Estimates for ideal, clean interfaces

P4/mbm Hf3Ge2(110) on P-3m1 MgI2(0001) by estimated r²SCAN+rVV10 (remark: this method failed a lab check: work of separation) -> work of separation (WoS) 0.34 J m-2
I4/mmm Ba2ZrS4(001) on P4/nmm CaHCl(001) by estimated r²SCAN+rVV10 -> work of separation (WoS) 0.24 J m-2
film of YPt₂(111) on Li(110) by estimated r²SCAN+rVV10 -> work of separation (WoS) 2.56 J m-2
Pm-3n Mo3Ge(100) on Cmcm CaSO4(010) by estimated r²SCAN+rVV10 (remark: this method failed a lab check: work of separation) -> work of separation (WoS) 0.71 J m-2
Cr(110) coating on HfSiO₄(101) by estimated r²SCAN+rVV10 (remark: this method failed a lab check: a work of adhesion's change between two substrates) -> interfacial cleavage energy 1.63 J m-2
P4/nmm ZrSiS(001) on P63/mmc Be(10-10) by estimated r²SCAN+rVV10 -> work of separation (WoS) 1.12 J m-2
film of TbHg(110) on LuPd(100) by estimated r²SCAN+rVV10 -> work of separation (WoS) 2.4 J m-2
film of La₂GeI₂(0001) on MgH₂(101) by estimated r²SCAN+rVV10 -> work of separation (WoS) 0.17 J m-2